Machine-learning estimates, not calculations

Task: estimate the estimated r²SCAN+rVV10 result for D0a Cu3Al(001) grown on tetragonal tungsten disilicide (001).
Answer: work of separation W_sep 2.99 J/m²

Q: What does estimated r²SCAN+rVV10 give for P6/mmm YbSi2(11-21) on Fm-3m Ir2P(110)?
A: The work of separation W_sep is 3.38 J/m².